Rough figures, taken from calculations and perturbed at random

{"compound": "ZrSiO4", "space_group": "I41/amd", "system": "N substituting for O next to F substituting for O", "method": "approximate HSE06", "remark": "F_O–N_O(+5) may not be converged; the host may rearrange around F_O–N_O(+5)", "thermodynamic charge transition level (+5/+2) from the valence band [eV]": 0.59}
{"compound": "bulk 2H-MoS2", "system": "vacancy of S next to a vacancy of S", "method": "approximate HSE06", "remark": "v_S–v_S(-3) has its parts in two layers", "stabilization energy of the pair in v_S(-2) + v_S(-1) → v_S–v_S(-3) [eV]": 0.05}
{"compound": "wurtzite GaN", "system": "Be_Ga-S_N pair", "method": "approximate HSE06", "binding energy for Be_Ga(-1) + S_N(+1) → Be_Ga–S_N(0) [eV]": 0.73}
{"compound": "4H-SiC", "space_group": "P63mc", "system": "V_Si-O_i pair", "method": "approximate HSE06", "remark": "v_Si–O_i(0) can rearrange into a lower defect; v_Si–O_i can rearrange into a lower defect", "transition level above valence band (+1/0) [eV]": 0.85}
{"compound": "crystalline InGaZnO4, with Ga and Zn ordered in rows", "system": "complex of the O vacancy and a vacant O site", "method": "approximate HSE06", "binding energy (positive if they attract) (v_O(0) + v_O(0) → v_O–v_O(0)) [eV]": 0.06}
{"compound": "wurtzite AlN", "space_group": "P63mc", "system": "Hf_Al-Mg_Al pair", "method": "approximate HSE06", "pair binding energy (Hf_Al(+1) + Mg_Al(0) → Hf_Al–Mg_Al(+1)) [eV]": -0.06}
{"compound": "hafnon (HfSiO4)", "system": "Si substituting for Hf and a single Al atom replacing Si side by side", "method": "approximate HSE06", "remark": "Al_Si–Si_Hf can rearrange into a lower defect", "charge-conserving binding energy for Al_Si(0) + Si_Hf(0) → Al_Si–Si_Hf(0) [eV]": 0.69}
{"compound": "alpha-Al2O3", "system": "Zn on Al's site next to a vacancy of O", "method": "approximate HSE06", "remark": "at or just beyond a band edge in HSE06", "ε(-1/-2) referenced to the valence band edge [eV]": 8.51}
{"compound": "CuAu-I ordered InGaAs2", "space_group": "P-4m2", "system": "missing In atom, an ordered alloy", "method": "approximate HSE06", "remark": "v_In can rearrange into a lower defect", "0/-1 level relative to the VBM [eV]": -0.01}
{"compound": "monoclinic HfO2", "system": "C on the O sublattice in the first coordination shell of interstitial Li", "method": "approximate HSE06", "charge-conserving binding energy for C_O(-1) + Li_i(+1) → C_O–Li_i(0) [eV]": 0.56}
{"compound": "bulk 2H-WS2", "system": "nearest-neighbour pair of the S vacancy and a single Cl atom replacing S", "method": "approximate HSE06", "energy gain upon Cl_S(0) + v_S(-1) → Cl_S–v_S(-1) [eV]": 0.5}
{"compound": "monoclinic ZrO2", "space_group": "P21/c", "system": "nearest-neighbour pair of the H_i defect and substitutional Ca on the Zr site", "method": "approximate HSE06", "transition level above valence band (-1/-3) [eV]": 4.49}
{"compound": "HfZrO4", "space_group": "Pc", "system": "vacant Zr site, an ordered alloy", "method": "approximate HSE06", "remark": "the host may rearrange around v_Zr(-1); v_Zr can rearrange into a lower defect", "-1/-2 level relative to the VBM [eV]": 2.37}
{"compound": "bulk hexagonal BN", "system": "C_B-V_N complex", "method": "approximate HSE06", "remark": "C_B–v_N can rearrange into a lower defect", "+1/0 charge-state transition energy above the VBM [eV]": 2.52}
{"compound": "wurtzite ZnO", "system": "mobile interstitial Sb with charge +3", "method": "approximate r2SCAN", "remark": "In r2SCAN a form with the displaced host atom further from the guest, or the host further rearranged, lies up to 0.3 eV below the lowest compact form", "activation energy for migration (within the (0 0 1) plane) [eV]": 0.55}
{"compound": "α-quartz SiO2", "system": "Ga occupying one Si site next to Sn occupying one Si site", "method": "approximate HSE06", "fixed-charge binding energy for Ga_Si(0) + Sn_Si(0) → Ga_Si–Sn_Si(0) [eV]": 0.24}
{"compound": "zinc-blende GaAs", "space_group": "F-43m", "system": "1NN complex of the V_As defect with S at a site normally held by As", "method": "approximate HSE06", "remark": "the host may rearrange around S_As–v_As(0); S_As–v_As can rearrange into a lower defect; v_As can rearrange into a lower defect", "association energy for S_As(+1) + v_As(-1) → S_As–v_As(0) [eV]": 0.86}
{"compound": "fluorite CaF2", "system": "O_F-Y_Ca complex", "method": "approximate HSE06", "remark": "the host may rearrange around O_F–Y_Ca(-2); the host may rearrange around Y_Ca(-1)", "binding energy for E_F pinned at the conduction band's bottom [eV]": -0.05}
{"compound": "orthorhombic Si2N2O", "system": "P_Si-H_i pair", "method": "approximate HSE06", "remark": "some electrons of P_Si–H_i(-4) may be the host's own; P_Si–H_i(-4) may not be converged; the host may rearrange around P_Si–H_i(-4)", "E(-2/-4) − E_VBM [eV]": 6.32}
{"compound": "cubic Y2O3", "space_group": "Ia-3", "system": "substitutional Al on the Y sublattice next to a Zr atom occupying an Y site", "method": "approximate HSE06", "association energy for Al_Y(0) + Zr_Y(+1) → Al_Y–Zr_Y(+1) [eV]": -0.57}
{"compound": "MgO", "space_group": "Fm-3m", "system": "single Na atom replacing Mg in the first coordination shell of the Li_Mg substitutional defect", "method": "approximate HSE06", "pair binding energy at total charge -1 [eV]": -0.05}
{"compound": "tetragonal rutile SnO2", "system": "substitutional Zn on the Sn sublattice beside an In atom occupying a Sn site", "method": "approximate HSE06", "energy gain upon In_Sn(-1) + Zn_Sn(-2) → In_Sn–Zn_Sn(-3) [eV]": -0.47}
{"compound": "bixbyite Sc2O3", "system": "F on O's site next to N on O's site", "method": "approximate HSE06", "+3/+2 thermodynamic level (from VBM) [eV]": 2.27}
{"compound": "β-Ga2O3", "space_group": "C2/m", "system": "1NN complex of a single C atom replacing O with the C_O substitutional defect", "method": "approximate HSE06", "remark": "C_O–C_O(+6) may not be converged; the host may rearrange around C_O–C_O(+6); the host may rearrange around C_O(+2)", "binding energy associated with C_O(+2) + C_O(+4) → C_O–C_O(+6) [eV]": -1.59}
{"compound": "La2O3", "space_group": "P-3m1", "system": "Mo migration by the interstitial mechanism, hexagonal, charge +2", "method": "approximate HSE06", "remark": "The lowest form's or the saddle's largest moves, in the smaller cell and then in HSE06, add up to over 0.8 Å, so HSE06's value is less sure; If the spin changes on the way, to 2 unpaired electrons, the barrier in r2SCAN could be as low as 2.43 eV; If the spin changes on the way, to 2 unpaired electrons, the barrier in HSE06 could be as low as 2.43 eV", "hopping barrier for long-range diffusion (within the (0 0 1) plane) [eV]": 3.19}
{"compound": "zinc-blende ZnS", "space_group": "F-43m", "system": "Cl_S substitution paired with a H_i interstitial", "method": "approximate HSE06", "remark": "Cl_S–H_i(+2) is lower with its parts further apart", "binding energy associated with Cl_S(+1) + H_i(+1) → Cl_S–H_i(+2) [eV]": -0.28}
{"compound": "2H-WSe2", "system": "nearest-neighbour configuration of the H interstitial and a vacancy on the W sublattice", "method": "approximate HSE06", "remark": "at or just beyond a band edge in HSE06", "transition level above valence band (-2/-3) [eV]": 1.67}
{"compound": "diamond-cubic Ge", "system": "V_Ge vacancy paired with a H_i interstitial", "method": "approximate HSE06", "binding energy (positive if they attract) (v_Ge(-1) + H_i(+1) → v_Ge–H_i(0)) [eV]": 1.95}
{"compound": "bixbyite In2O3", "system": "W on In's site next to a vacancy of In", "method": "approximate HSE06", "binding energy of the neutral pair [eV]": 5.59}
{"compound": "zinc-blende GaP", "space_group": "F-43m", "system": "extra, interstitial H atom paired with a H atom at an interstitial site", "method": "approximate HSE06", "binding energy with the Fermi level at the valence band's top [eV]": -0.1}
{"compound": "C", "space_group": "Fd-3m", "system": "substitutional N on the C site with the N_C substitutional defect as its nearest neighbour", "method": "approximate HSE06", "charge-conserving binding energy for N_C(0) + N_C(0) → N_C–N_C(0) [eV]": 4.18}
{"compound": "β-Si3N4", "system": "C_Si-V_Si complex", "method": "approximate HSE06", "remark": "the host may rearrange around C_Si–v_Si(-2); C_Si–v_Si(-4) may not be converged; C_Si–v_Si can rearrange into a lower defect", "position of the -2/-4 level above the VBM [eV]": 3.61}